Calculated results with some random noise added

formula, symmetry, case, theory, migration barrier (in all three dimensions) [eV]
Mo, Im-3m, "vacancy-mediated magnesium diffusion, bcc, on Mo's site, paired with a vacancy of Mo", approximate r2SCAN, 1.44